Rough figures, taken from calculations and perturbed at random

With approximate hybrid DFT (HSE06), we obtain for the (B_C + Cl_C) complex in 4H-carborundum a (+/0) charge transition level above the VBM of 2.74 eV.

With approximate hybrid DFT (HSE06), we obtain for the (Ga_As + N_As) complex in gallium monoarsenide (remark: at or just beyond a band edge in HSE06) a (2+/+) charge transition level above the VBM of 0.07 eV.

With approximate hybrid DFT (HSE06), we obtain for Ge on Zr's site next to La on Zr's site in monoclinic ZrO2 (P21/c) (remark: the host may rearrange around Ge_Zr–La_Zr(+1)) a (2+/+) charge transition level above the VBM of -0.37 eV.

With approximate hybrid DFT (HSE06), we obtain for the (W_Hf + V_Zr) complex in ordered Hf₀.₅Zr₀.₅O₂ (Pc) (an ordered alloy) (remark: a level of W_Hf–v_Zr may be missing) a (3−/4−) charge transition level above the VBM of 4.83 eV.

Calculations on the (Be_Ga + Zn_Ga) complex in beta-gallia (C2/m) with approximate hybrid DFT (HSE06) (remark: the host may rearrange around Be_Ga–Zn_Ga(+1)) yield a (+/0) charge transition level above the VBM of 0.15 eV.

With approximate hybrid DFT (HSE06), we obtain for O on Se's site next to interstitial H in 2H-WSe2 (P63/mmc) a (+/0) charge transition level above the VBM of 1.07 eV.

Calculations on Ge vacancy in zinc-blende SiGe (F-43m) (an ordered alloy) with approximate hybrid DFT (HSE06) (remark: v_Ge(-2) can rearrange into a lower defect; v_Ge(-3) can rearrange into a lower defect) yield a (2−/3−) charge transition level above the VBM of 1.14 eV.

Calculations on N on O's site next to Ti on Hf's site in HfSiO4 (I41/amd) with approximate hybrid DFT (HSE06) yield a (2+/+) charge transition level above the VBM of 1.28 eV.

With approximate hybrid DFT (HSE06), we obtain for Ca on Y's site next to Si on Y's site in cubic Y2O3 (Ia-3) (remark: the host may rearrange around Ca_Y–Si_Y(+2)) a (2+/+) charge transition level above the VBM of 0.45 eV.

Calculations on the (Ga_Al + S_N) complex in aluminium nitride with approximate hybrid DFT (HSE06) yield a (+/0) charge transition level above the VBM of 5.03 eV.

With approximate hybrid DFT (HSE06), we obtain for the (La_Zr + V_O) complex in zircon (ZrSiO₄) a (+/−) charge transition level above the VBM of 3.47 eV.

With approximate hybrid DFT (HSE06), we obtain for Hf vacancy in monoclinic HfO2 (P21/c) (remark: the host may rearrange around v_Hf(-1); v_Hf(-4) may not be converged) a (−/4−) charge transition level above the VBM of 2.26 eV.

Calculations on V_B in c-boron nitride with approximate hybrid DFT (HSE06) (remark: v_B(-3) may not be converged) yield a (2−/3−) charge transition level above the VBM of 3.86 eV.

With approximate hybrid DFT (HSE06), we obtain for the (Li_Mg + V_Mg) complex in magnesium monoxide a (−/2−) charge transition level above the VBM of 1.25 eV.

Calculations on C on N's site next to In on Ga's site in wurtzite GaN (P63mc) with approximate hybrid DFT (HSE06) yield a (0/−) charge transition level above the VBM of 1.2 eV.

Calculations on the (Mg_Si + Mg_Si) complex in β-trisilicon tetranitride with approximate hybrid DFT (HSE06) (remark: the host may rearrange around Mg_Si–Mg_Si(+1); a lower state of Mg_Si–Mg_Si(+1) may be missing; the host may rearrange around Mg_Si–Mg_Si(0)) yield a (+/0) charge transition level above the VBM of -0.12 eV.

Calculations on V_In in indium monophosphide with approximate hybrid DFT (HSE06) (remark: v_In can rearrange into a lower defect) yield a (2−/3−) charge transition level above the VBM of 1.16 eV.

With approximate hybrid DFT (HSE06), we obtain for Be on C's site next to Be on C's site in C (Fd-3m) a (−/2−) charge transition level above the VBM of 1.65 eV.

Calculations on the (Li_Zn + N_O) complex in zinc monoxide with approximate hybrid DFT (HSE06) (remark: the host may rearrange around Li_Zn–N_O(+2)) yield a (2+/−) charge transition level above the VBM of 1.2 eV.

With approximate hybrid DFT (HSE06), we obtain for the (Se_Si + Zn_Si) complex in elemental silicon a (+/0) charge transition level above the VBM of 0.19 eV.

Calculations on P on Si's site next to S on O's site in α-quartz SiO2 (P3221) with approximate hybrid DFT (HSE06) yield a (2+/+) charge transition level above the VBM of 0.24 eV.

With approximate hybrid DFT (HSE06), we obtain for the (N_O + Si_Al) complex in rhombohedral perovskite lanthanum aluminum oxide a (+/0) charge transition level above the VBM of 1.44 eV.

Calculations on Cl on S's site next to a vacancy of S in 2H-MoS2 (P63/mmc) with approximate hybrid DFT (HSE06) yield a (0/−) charge transition level above the VBM of 1.12 eV.

With approximate hybrid DFT (HSE06), we obtain for the (Sn_In + V_Zn) complex in indium gallium zinc oxide (P2/m) (an ordered alloy) (remark: the host may rearrange around Sn_In–v_Zn(+1); Sn_In–v_Zn can rearrange into a lower defect) a (+/−) charge transition level above the VBM of 1.03 eV.

With approximate hybrid DFT (HSE06), we obtain for interstitial H next to interstitial H in Si2N2O (Cmc21) a (2+/0) charge transition level above the VBM of 1.84 eV.

With approximate hybrid DFT (HSE06), we obtain for the (Ga_Al + Mg_Al) complex in alpha-aluminium oxide a (+/0) charge transition level above the VBM of 0.99 eV.